These calculated values have been blurred a little, so none is exact

1. aluminum arsenide, defect pair of a C atom occupying an As lattice site and a Si atom occupying an Al lattice site: approximate HSE06 binding energy (energy released on pairing) for C_As′ + Si_Al• -> (C_As-Si_Al)× 0.43 eV
2. m-zirconia, defect pair of a Ga atom occupying a Zr lattice site and a Sr atom occupying a Zr lattice site: approximate HSE06 (remark: the host may rearrange around Ga_Zr–Sr_Zr(-1)) E_c − ε(−1/−3) 2.98 eV